Predictions of a model fitted to DFT for materials that may not exist (not first-principles results)

Task: estimate the ML-r2SCAN+rVV10 result for Sr3Li2In2P10 (No. 5).
Answer: E_ZPE 41.4 meV atom⁻¹

Task: estimate the ML-r2SCAN result for Mg3Ag7Ge7S7N9 (P1).
Answer: E_ZPE 55.4 meV atom⁻¹

Task: estimate the ML-r2SCAN result for CuAgS (Cmcm).
Answer: E_ZPE 28.6 meV atom⁻¹

Task: estimate the ML-r2SCAN result for H2Ga (No. 140).
Answer: E_ZPE 145 meV atom⁻¹

Q: What does ML-r2SCAN give for InTa3N6 (No. 62)?
A: The E_ZPE is 69.9 meV atom⁻¹.

Q: What does ML-r2SCAN give for KBaVO4 (No. 19)?
A: The E_ZPE is 59.0 meV atom⁻¹.

Task: estimate the ML-r2SCAN result for SrSn3O4 (P-62c).
Answer: E_ZPE 47.6 meV atom⁻¹

Q: What does ML-r2SCAN+U give for MnCd3GaPt2O10 (P-4m2)?
A: The E_ZPE is 63.6 meV atom⁻¹.